Estimates for ideal, clean interfaces

[ML-r2SCAN+rVV10] tetragonal ZrS(001)/cubic BaF2(110) junction (remark: this method failed a lab check: work of separation): ideal work of separation = 0.6 J/m^2
[ML-r2SCAN+rVV10] cubic Y2O3(110)/orthorhombic LaYO3(100) junction: ideal work of separation = 1.5 J/m^2
[ML-r2SCAN+rVV10] bct In(101)/cubic Fe(100) junction: ideal work of separation = 2.8 J/m^2
[ML-r2SCAN+rVV10] tetragonal Sn(110)/tetragonal Ta2B(101) junction: ideal work of separation = 3.1 J/m^2
[ML-r2SCAN+rVV10] P63/mmc Ti2GaC(0001) on P-3m1 TiTe2(0001): ideal work of separation = 2.4 J/m^2
[ML-r2SCAN+rVV10] inverse perovskite Ti3InN(110)/orthorhombic LaLuO3(100) junction (remark: this method failed a lab check: work of separation): ideal work of separation = 2.5 J/m^2
[ML-r2SCAN+rVV10] cubic Fe(100)/cubic TiIr3(111) junction: ideal work of separation = 4.6 J/m^2
[ML-r2SCAN+rVV10] cubic BaMoO3(110)/cubic SrF2(110) junction (remark: this method failed a lab check: work of separation): ideal work of separation = 0.9 J/m^2